Surrogate-model predictions

{"formula": "monoclinic HfO2", "case": "complex of the P_O substitutional defect and one Nb atom in place of a host Hf atom at nearest-neighbour separation", "xc": "ML-HSE06", "binding energy of the +2 complex [eV]": 0.32}
{"formula": "4H-SiC", "sg": "P63mc", "case": "gallium replacing a silicon atom next to a potassium atom at an interstitial site", "xc": "ML-HSE06", "binding energy associated with Ga_Si(-1) + K_i(+1) → Ga_Si–K_i(0) [eV]": 0.68}